Estimated by a model fitted to DFT

[surrogate r2SCAN+rVV10] LuPd (110) [Pm-3m] on top of BaTiO3 (110) [P4mm] (remark: this method failed a lab check: work of separation): interfacial work of separation = 1.83 J/m^2
[surrogate r2SCAN+rVV10] MoO2 (101) [P42/mnm] on top of Be (10-10) [P63/mmc]: interfacial work of separation = 2.76 J/m^2
[surrogate r2SCAN+rVV10] Cu (001)/TiO2 (001) (anatase type) (remark: this method failed a lab check: a work of adhesion's change between two substrates): interfacial work of separation = 1.12 J/m^2
[surrogate r2SCAN+rVV10] HoAs (100) [Fm-3m] on top of Nb4N5 (100) [I4/m]: interfacial work of separation = 1.72 J/m^2
[surrogate r2SCAN+rVV10] TiAl3 (001) [I4/mmm] on top of Nb5Se4 (110) [I4/m]: interfacial work of separation = 1.97 J/m^2
[surrogate r2SCAN+rVV10] V (110) [Im-3m] on top of InGaO3 (0001) [P63/mmc] (remark: this method failed a lab check: work of separation): interfacial work of separation = 3.9 J/m^2
[surrogate r2SCAN+rVV10] MgSiN2 (100) [Pna21] on top of K2PdCl4 (111) [P4/mmm]: interfacial work of separation = 0.61 J/m^2
[surrogate r2SCAN+rVV10] R-3m Ba3Nb2O8(0001) on P-3m1 MgCl2(0001): interfacial work of separation = 0.25 J/m^2
[surrogate r2SCAN+rVV10] Ni5Ge3 (100) [C2] on top of NiSb2 (101) [Pnnm]: interfacial work of separation = 2.32 J/m^2
[surrogate r2SCAN+rVV10] FeAl3Si2 (001) [Pbcn] on top of BaNb4O6 (001) [P4/mmm]: interfacial work of separation = 2.17 J/m^2
[surrogate r2SCAN+rVV10] CuPd (110)/C40-structured VSi2 (11−21) (remark: this method has passed no lab check, and failed one on pairs that react): interfacial work of separation = 3.52 J/m^2
[surrogate r2SCAN+rVV10] Fm-3m K2O(111) on P4/nmm SmSF(001): interfacial work of separation = 0.39 J/m^2
[surrogate r2SCAN+rVV10] YRh2 (111) [Fd-3m] on top of NdPt2 (111) [Fd-3m]: interfacial work of separation = 4.29 J/m^2
[surrogate r2SCAN+rVV10] Pm-3m FeNi3(100) on P21/m TiS3(001) (remark: this method failed a lab check: work of separation): interfacial work of separation = 2.47 J/m^2
[surrogate r2SCAN+rVV10] Pb (001)/SiO2 (110) (rutile type) (remark: this method failed a lab check: a work of adhesion's change between two substrates): interfacial work of separation = 0.5 J/m^2
[surrogate r2SCAN+rVV10] Fd-3m YPt2(110) on Fm-3m Au(111): interfacial work of separation = 2.6 J/m^2
[surrogate r2SCAN+rVV10] MgAl2O4 (111) [Fd-3m] on top of Ba3V2O8 (0001) [R-3m]: interfacial work of separation = 2.26 J/m^2
[surrogate r2SCAN+rVV10] YPO4 (110) [I41/amd] on top of ZnF2 (100) [P42/mnm]: interfacial work of separation = 1.91 J/m^2
[surrogate r2SCAN+rVV10] Fd-3m HfMo2(100) on P63/mmc Zr(0001): interfacial work of separation = 4.42 J/m^2
[surrogate r2SCAN+rVV10] Cmcm YSi(001) on Pm-3m NiAl(110): interfacial work of separation = 2.27 J/m^2
[surrogate r2SCAN+rVV10] FePt (100) [P4/mmm] on top of LuPd (100) [Pm-3m]: interfacial work of separation = 4.24 J/m^2
[surrogate r2SCAN+rVV10] ScB2 (11-20) [P6/mmm] on top of Si3Ge (110) [P-4m2] [diamond structure (100)] (remark: this method failed a lab check: work of separation): interfacial work of separation = 3.08 J/m^2
[surrogate r2SCAN+rVV10] Ba5Nb4O15 (0001) [P-3m1] on top of K3As (10-10) [P63/mmc]: interfacial work of separation = 0.84 J/m^2
[surrogate r2SCAN+rVV10] FeAl3Si2 (001) [Pbcn] on top of Ta2Ni (110) [I4/mcm]: interfacial work of separation = 4.67 J/m^2